compound & theory & remark & result \\
\hline
amorphous Mg49As26In25 oxide & ML-r²SCAN & a learned potential made the glass & predicted energy gap including band tails 3.13 eV \\
amorphous As39Ge22Se8Te31 & ML-r2SCAN+D3 & a learned potential made the glass & predicted band gap excluding tail states 1.12 eV \\
amorphous Mg0.87Al0.08Ta0.05O1.115 & ML-r²SCAN & a learned potential made the glass & predicted energy gap including band tails 3.52 eV \\
amorphous Sb25Se54Si21 & ML-HSE & a learned potential made the glass & predicted band gap excluding tail states 2.10 eV \\
amorphous Ge26Sb74 & ML-r2SCAN+D3 & a learned potential made the glass & predicted band gap excluding tail states 1.04 eV \\
amorphous Ge9Sb25Se31Te35 & ML-r2SCAN+D3 & a learned potential made the glass & predicted band gap excluding tail states 1.19 eV \\
amorphous Ga19Ge13Se25Te43 & ML-HSE & a learned potential made the glass & predicted band gap excluding tail states 1.54 eV \\
amorphous Si0.73Sc0.14La0.13O1.865 & ML-r²SCAN & a learned potential made the glass & predicted energy gap including band tails 4.45 eV \\
amorphous Si0.49Mg0.36Ta0.15OxNy (N/(N+O) = 0.37) & ML-r²SCAN & a learned potential made the glass & predicted energy gap including band tails 2.90 eV \\
amorphous La0.53Si0.47OxNy (N/(N+O) = 0.25) & ML-r²SCAN & a learned potential made the glass & predicted energy gap including band tails 3.29 eV \\
amorphous Si31Se40Te29 & ML-r2SCAN+D3 & a learned potential made the glass & predicted band gap excluding tail states 1.82 eV \\
amorphous S29Sb14Se49Si8 & ML-r2SCAN+D3 & a learned potential made the glass & predicted band gap excluding tail states 1.51 eV \\
amorphous Si0.64Al0.31Y0.05O1.82 & ML-HSE & a learned potential made the glass & predicted energy gap including band tails 5.86 eV \\
amorphous Sb17Se72Si11 & ML-r2SCAN+D3 & a learned potential made the glass & predicted band gap excluding tail states 1.45 eV \\
amorphous Si54Th28Al18 oxide & ML-r²SCAN & a learned potential made the glass & predicted energy gap including band tails 4.45 eV \\
amorphous Si0.7Y0.22Al0.08OxNy (N/(N+O) = 0.08) & ML-HSE & a learned potential made the glass & predicted energy gap including band tails 5.14 eV \\
amorphous Si54Sr39Sc7 oxynitride with 15% N & ML-r²SCAN & a learned potential made the glass & predicted energy gap including band tails 3.54 eV \\
amorphous Ge4S26Se54Si16 & ML-r2SCAN+D3 & a learned potential made the glass & predicted band gap excluding tail states 2.06 eV \\
amorphous As73Ta27 oxide & ML-HSE & a learned potential made the glass & predicted energy gap including band tails 4.48 eV \\
amorphous Sc0.34Al0.33Ta0.21Si0.12O1.77 & ML-r²SCAN & a learned potential made the glass & predicted energy gap including band tails 4.00 eV \\
amorphous Al0.67Si0.18Y0.15O1.59 & ML-HSE & a learned potential made the glass & predicted energy gap including band tails 5.44 eV \\
amorphous Si0.53Mg0.36Ta0.11O1.695 & ML-HSE & a learned potential made the glass & predicted energy gap including band tails 5.31 eV \\
amorphous Ge41Se59 & ML-r2SCAN+D3 & a learned potential made the glass & predicted band gap excluding tail states 1.62 eV \\
amorphous Ga82Al18 oxynitride with 18% N & ML-HSE & a learned potential made the glass & predicted energy gap including band tails 3.51 eV \\
amorphous Si0.55Al0.45OxNy (N/(N+O) = 0.34) & ML-HSE & a learned potential made the glass & predicted energy gap including band tails 4.48 eV \\
amorphous Si0.4Al0.38Mg0.15Y0.07O1.625 & ML-r²SCAN & a learned potential made the glass & predicted energy gap including band tails 4.40 eV \\
amorphous Si64Sc28Y8 oxynitride with 27% N & ML-HSE & a learned potential made the glass & predicted energy gap including band tails 4.42 eV \\
amorphous Y0.43Si0.42Al0.15OxNy (N/(N+O) = 0.37) & ML-HSE & a learned potential made the glass & predicted energy gap including band tails 4.23 eV \\
amorphous Ga11Si4S54Se31 & ML-r2SCAN+D3 & a learned potential made the glass & predicted band gap excluding tail states 1.58 eV \\
amorphous Mg0.5Ta0.29Sc0.21O1.54 & ML-r²SCAN & a learned potential made the glass & predicted energy gap including band tails 3.93 eV \\
amorphous Si0.59Sr0.36Ti0.05OxNy (N/(N+O) = 0.3) & ML-HSE & a learned potential made the glass & predicted energy gap including band tails 3.66 eV \\
amorphous As31S23Sn46 & ML-HSE & a learned potential made the glass & predicted band gap excluding tail states 1.49 eV \\